Values estimated by a neural network for real and hypothetical materials (not calculations):

ML-r2SCAN gives B3 Cs2 Fr4 Ga2 Lu1 O12 in P-42_1m a longitudinal piezoelectric g constant maximised over direction of 10 mV m/N.

ML-r2SCAN+U and HSE06 predicts that LiAlCr3VO8 in R3m has a longitudinal piezoelectric g constant maximised over direction of 13 mV m/N.

ML-r2SCAN+rVV10 and r2SCAN predicts that Mg3CdTe4 in I-42m has a longitudinal piezoelectric g constant maximised over direction of 58 mV m/N.

ML-r2SCAN gives the cadmium mercury zinc sulfide CdHgZn2S4 in I-42m a longitudinal piezoelectric g constant maximised over direction of 53 mV m/N.

ML-r2SCAN+U and HSE06 gives the magnesium chromium oxide Mg2Cr3O8 in P6_3mc a longitudinal piezoelectric g constant maximised over direction of 35 mV m/N.

ML-r2SCAN gives H1 Li11 N4 in P6_3mc a longitudinal piezoelectric g constant maximised over direction of 32 mV m/N.

ML-r2SCAN+U and HSE06 gives the copper iron yttrium sulfide CuFeY4S8 in F-43m a longitudinal piezoelectric g constant maximised over direction of 13 mV m/N.

ML-r2SCAN predicts that B2 Ba1 S6 Si1 in P1 has a longitudinal piezoelectric g constant maximised over direction of 86 mV m/N.

ML-r2SCAN+rVV10 and r2SCAN predicts that the strontium yttrium gallium sulfide Sr2YGaS5 in Pm has a longitudinal piezoelectric g constant maximised over direction of 46 mV m/N.

ML-r2SCAN gives As1 Mg2 Sb3 Si2 in C2 a longitudinal piezoelectric g constant maximised over direction of 12 mV m/N.

ML-r2SCAN gives VMg2AsO6 in R3 a longitudinal piezoelectric g constant maximised over direction of 47 mV m/N.

ML-r2SCAN+U and HSE06 predicts that Ge3 K2 O8 in P4bm has a longitudinal piezoelectric g constant maximised over direction of 112 mV m/N.

ML-r2SCAN gives the barium yttrium iron telluride Ba2YFeTe5 in Cmc2_1 a longitudinal piezoelectric g constant maximised over direction of 55 mV m/N.

ML-r2SCAN predicts that ordered BeTe0.5S0.5 in I-42d has a longitudinal piezoelectric g constant maximised over direction of 29 mV m/N.

ML-r2SCAN and HSE06 predicts that the scandium tungsten niobium oxide ScWNbO6 in P4_2nm has a longitudinal piezoelectric g constant maximised over direction of 5 mV m/N.

ML-r2SCAN predicts that the bismuth copper iron sulfide BiCuFeS3 in I4mm has a longitudinal piezoelectric g constant maximised over direction of 55 mV m/N.

ML-r2SCAN+U and HSE06 predicts that Ni1 O8 P2 Sn1 in R3 has a longitudinal piezoelectric g constant maximised over direction of 21 mV m/N.

ML-r2SCAN gives Fe8 Ge3 O24 Si3 in C2 a longitudinal piezoelectric g constant maximised over direction of 23 mV m/N.

ML-r2SCAN+rVV10 and r2SCAN gives Ag2 Ga2 O1 Se2 Te1 in Cc a longitudinal piezoelectric g constant maximised over direction of 85 mV m/N.

ML-r2SCAN+rVV10 and r2SCAN predicts that ordered Ga0.2Al0.8P in Imm2 has a longitudinal piezoelectric g constant maximised over direction of 3 mV m/N.

ML-r2SCAN+U and PBEsol+U gives Ca1 O6 Te1 V1 in P312 a longitudinal piezoelectric g constant maximised over direction of 20 mV m/N.

ML-r2SCAN+U and HSE06 gives the radium chromium fluoride RaCrF5 in P2_12_12_1 a longitudinal piezoelectric g constant maximised over direction of 11 mV m/N.

ML-r2SCAN predicts that the magnesium zinc molybdenum nitride Mg2ZnMoN4 in I-42m has a longitudinal piezoelectric g constant maximised over direction of 24 mV m/N.

ML-r2SCAN gives wurtzite-stannite Li2CdGeS4 a longitudinal piezoelectric g constant maximised over direction of 92 mV m/N.

ML-r2SCAN+rVV10 and r2SCAN gives Ga4GeSe7 in Pc a longitudinal piezoelectric g constant maximised over direction of 27 mV m/N.

ML-r2SCAN predicts that lithium triniobate (LiNb3O8) in Cm has a longitudinal piezoelectric g constant maximised over direction of 73 mV m/N.

ML-r2SCAN+U and HSE06 predicts that the rubidium vanadium oxide Rb2V3O8 in P4bm has a longitudinal piezoelectric g constant maximised over direction of 211 mV m/N.

ML-r2SCAN+rVV10 and r2SCAN predicts that S6 Te1 V2 in R3 has a longitudinal piezoelectric g constant maximised over direction of 79 mV m/N.

ML-r2SCAN predicts that the neodymium scandium indium oxide NdScIn2O6 in R3 has a longitudinal piezoelectric g constant maximised over direction of 33 mV m/N.

ML-r2SCAN+rVV10 and r2SCAN gives the rubidium thallium gold iodide RbTlAu2I4 in I222 a longitudinal piezoelectric g constant maximised over direction of 158 mV m/N.

ML-r2SCAN gives the strontium yttrium indium sulfide Sr2YInS5 in Cmc2_1 a longitudinal piezoelectric g constant maximised over direction of 62 mV m/N.

ML-r2SCAN predicts that Y3AgGeS7 in P63 has a longitudinal piezoelectric g constant maximised over direction of 198 mV m/N.